Task: estimate the ML-r2SCAN with HSE06's shift result for amorphous Mo44Ti32Si24 oxide (remark: a learned potential made the glass; this method failed a lab check).
Answer: predicted Tauc gap energy E_T 4.1 eV

Task: estimate the ML-r2SCAN result for the Ni(H) alloy at 800 K.
Answer: ΔG_seg (bulk → GB) -0.3 eV

Q: What does an ML model of a learned potential give for amorphous Sc47Ga32Ta21 oxide?
A: The density is 5.1 g cm⁻³.

Q: What does ML-r2SCAN+rVV10 give for AgCuCdSiTe4 (I-4)?
A: The formation energy per atom is -0.2 eV atom⁻¹.